Surrogate-model predictions

With surrogate r2SCAN, we obtain for I substituting C and migrating via a C vacancy carrying total charge +1 in SiC (4H) an energy barrier for diffusion (excluding formation) of 5.06 eV.
Calculations on a single Ba atom replacing Hf and one Re atom in place of a host Hf atom on neighbouring sites in baddeleyite-type HfO2 with ML-estimated HSE06 yield a defect-pair binding energy for Ba_Hf(-1) + Re_Hf(+3) → Ba_Hf–Re_Hf(+2) of 1 eV.
Calculations on a nearest-neighbor pair of P at an O site and F replacing an O atom in alpha-Al2O3 with ML-predicted HSE06 (remark: shallow levels aren't counted) yield a transition level above valence band (+6/+5) of 0.44 eV.